These calculated values have been blurred a little, so none is exact

With approximate DFT-r2SCAN, we obtain for F_i migration in niobium in Im-3m (bcc) a migration energy (E_m) for three-dimensional transport of 0.55 eV. With approximate DFT-r2SCAN, we obtain for O-vacancy-assisted migration of O-site F in lanthanum aluminate in R-3c (rhombohedral, +1 charge state) (remark: At the highest saddle the closed shell isn't the lowest electronic state) a migration energy (E_m) for three-dimensional transport of 3.16 eV. Calculations on H migration by the interstitial mechanism in ZnS in F-43m (zinc-blende, charge -1) with approximate DFT-r2SCAN yield a migration energy (E_m) for three-dimensional transport of 0.87 eV. Calculations on Cu_i migration in germanium dioxide in P4_2/mnm (rutile, +1 charge state) with approximate DFT-HSE06 yield an E_m along [0 0 1] of 0.28 eV. With approximate DFT-HSE06, we obtain for Al_i migration in yttrium fluoride in Pnma (orthorhombic, +1 charge state) an E_m along [0 1 0] of 0.74 eV. With approximate DFT-HSE06, we obtain for As-vacancy-assisted migration of As-site P in boron arsenide in F-43m (zinc-blende, -1 charge state, unpaired electrons: 2) (remark: In r2SCAN the search met a form with two or more host atoms on other elements' sites, 4.1 eV under the path's top) a migration energy (E_m) for three-dimensional transport of 6.73 eV. Calculations on Cl_i migration in cadmium telluride in F-43m (zinc-blende, -1 charge state) with approximate DFT-r2SCAN yield a migration energy (E_m) for three-dimensional transport of 1.15 eV. With approximate DFT-HSE06, we obtain for Zn migration by the interstitial mechanism in AlAs in F-43m (zinc-blende, charge +2) a migration energy (E_m) for three-dimensional transport of 0.4 eV. With approximate DFT-HSE06, we obtain for N_i migration in scandium oxide in Ia-3 (bixbyite, -3 charge state) (remark: In r2SCAN a form with the displaced host atom further from the guest, or the host further rearranged, lies up to 0.3 eV below the lowest compact form) a migration energy (E_m) for three-dimensional transport of 2.27 eV. With approximate DFT-r2SCAN, we obtain for C-vacancy-assisted migration of C-site B in carbon in Fd-3m (diamond-cubic, -1 charge state, unpaired electrons: 2) a migration energy (E_m) for three-dimensional transport of 4.08 eV. Calculations on Ge_i migration in calcium fluoride in Fm-3m (fluorite-type, neutral) with approximate DFT-r2SCAN yield a migration energy (E_m) for three-dimensional transport of 0.74 eV. With approximate DFT-r2SCAN, we obtain for O migration by the interstitial mechanism in ZnTe in F-43m (zinc-blende, charge 0) a migration energy (E_m) for three-dimensional transport of 0.63 eV. With approximate DFT-r2SCAN, we obtain for Zr-vacancy-assisted migration of Zr-site Ru in zirconium nitride in Fm-3m (rock-salt) (remark: The lowest form has the vacancy as far from the guest as the definition allows, so they may repel, and be kept together only by the definition) a migration energy (E_m) for three-dimensional transport of 2.75 eV. With approximate DFT-r2SCAN, we obtain for Mg_i migration in alumina in C2/m (θ-phase, +2 charge state) an E_m along [0 1 0] of 0.74 eV. Calculations on C_i migration in hafnium silicate in I4_1/amd (zircon-type, -2 charge state) with approximate DFT-r2SCAN yield an E_m along [1 0 0] of 1.16 eV. With approximate DFT-r2SCAN, we obtain for Pt-vacancy-assisted migration of Pt-site Ti in platinum in Fm-3m (fcc) (remark: The lowest form has the vacancy as far from the guest as the definition allows, so they may repel, and be kept together only by the definition) a migration energy (E_m) for three-dimensional transport of 1.68 eV. Calculations on Mo-vacancy-assisted migration of Mo-site Cr in molybdenum in Im-3m (bcc) with approximate DFT-r2SCAN yield a migration energy (E_m) for three-dimensional transport of 1.68 eV. With approximate DFT-r2SCAN, we obtain for Br_i migration in lithium tantalate in R3c (rhombohedral, -1 charge state) (remark: In r2SCAN another form that isn't compact lies up to 0.5 eV below the one that the barrier counts from; The lowest form's or the saddle's largest moves, in the smaller cell and then in HSE06, add up to over 0.8 Å, so HSE06's value is less sure) a migration energy (E_m) for three-dimensional transport of 0.88 eV. With approximate DFT-r2SCAN, we obtain for N-vacancy-assisted migration of N-site O in boron nitride in F-43m (zinc-blende, +2 charge state) (remark: The guest and the vacancy have formal charges of one sign, so they may repel, and be kept together only by the definition) a migration energy (E_m) for three-dimensional transport of 6.63 eV. With approximate DFT-r2SCAN, we obtain for Se migration by the vacancy mechanism in SiC in P63mc (4H, on Si's site, paired with a vacancy of Si, charge +1, unpaired electrons: 1) a migration energy in the (0 0 1) plane of 5.78 eV. With approximate DFT-r2SCAN, we obtain for Al-vacancy-assisted migration of Al-site Mg in aluminum in Fm-3m (fcc) a migration energy (E_m) for three-dimensional transport of 1.01 eV. Calculations on Mo_i migration in tin dioxide in P4_2/mnm (rutile, +3 charge state, unpaired electrons: 3) with approximate DFT-HSE06 (remark: At the lowest form or the saddle a carrier is only weakly bound, and spreads over much of the supercell; If the spin changes on the way, to 1 unpaired electrons, the barrier in r2SCAN could be as low as 1.38 eV; If the spin changes on the way, to 1 unpaired electrons, the barrier in HSE06 could be as low as 1.51 eV) yield an E_m along [1 0 0] of 1.91 eV. With approximate DFT-r2SCAN, we obtain for Mg-vacancy-assisted migration of Mg-site Li in magnesium oxide in Fm-3m (rock-salt, -3 charge state) (remark: The guest and the vacancy have formal charges of one sign, so they may repel, and be kept together only by the definition) a migration energy (E_m) for three-dimensional transport of 1.54 eV. With approximate DFT-HSE06, we obtain for F migration by the vacancy mechanism in Si2N2O in Cmc21 (orthorhombic, on N's site, paired with a vacancy of N, charge +3) (remark: r2SCAN's barrier changed by -0.31 eV from the smaller supercell to the larger, so it may not be converged in the cell's size; The guest and the vacancy have formal charges of one sign, so they may repel, and be kept together only by the definition; At the highest saddle the closed shell isn't the lowest electronic state) an E_m along [0 1 0] of 4.56 eV. Calculations on Sb_i migration in cuprous oxide in Pn-3m (cuprite, +1 charge state) with approximate DFT-r2SCAN (remark: The lowest form's or the saddle's largest moves, in the smaller cell and then in HSE06, add up to over 0.8 Å, so HSE06's value is less sure; In HSE06, in the smaller cell, the end of a hop relaxed to below the form that HSE06's barrier counts from, so that barrier may be too low by about 0.2 eV) yield a migration energy (E_m) for three-dimensional transport of 0.26 eV. With approximate DFT-r2SCAN, we obtain for Ta migration by the interstitial mechanism in SnO in P4/nmm (tetragonal, charge +3) (remark: r2SCAN's barrier changed by +0.70 eV from the smaller supercell to the larger, so it may not be converged in the cell's size) a migration energy in the (0 0 1) plane of 1.99 eV. With approximate DFT-HSE06, we obtain for Li migration by the interstitial mechanism in ZnO in P63mc (wurtzite, charge +1) an E_m along [0 0 1] of 0.72 eV. With approximate DFT-HSE06, we obtain for Ag migration by the interstitial mechanism in GaN in P63mc (wurtzite, charge +1) a migration energy in the (0 0 1) plane of 0.32 eV. With approximate DFT-HSE06, we obtain for Li_i migration in zirconia in P2_1/c (monoclinic, +1 charge state) a migration energy in the (1 0 0) plane of 1.27 eV. With approximate DFT-r2SCAN, we obtain for S migration by the vacancy mechanism in SiO2 in P3221 (α-quartz, on O's site, paired with a vacancy of O, charge +2) (remark: r2SCAN's barrier changed by +0.54 eV from the smaller supercell to the larger, so it may not be converged in the cell's size; The r2SCAN search in 72 sites also met a path whose top is at only about 2.7 eV; The lowest form's or the saddle's largest moves, in the smaller cell and then in HSE06, add up to over 0.8 Å, so HSE06's value is less sure) a migration energy (E_m) for three-dimensional transport of 3.65 eV. Calculations on Na_i migration in strontium titanate in I4/mcm (tetragonal, +1 charge state) with approximate DFT-r2SCAN yield a migration energy (E_m) for three-dimensional transport of 0.87 eV. With approximate DFT-r2SCAN, we obtain for Co-vacancy-assisted migration of Co-site Zn in cobalt disilicide in Fm-3m (fluorite-type) a migration energy (E_m) for three-dimensional transport of 3.24 eV.